Estimated by a model fitted to DFT

[ML-predicted hybrid DFT (HSE06)] ferroelectric orthorhombic hafnium dioxide, Al-for-Hf substitution neighboring an interstitial Be atom: pair binding energy for Al_Hf (q = -1) + Beᵢ (q = 0) → (Al_Hf-Beᵢ) (q = -1) (positive means attraction) = 0.53 eV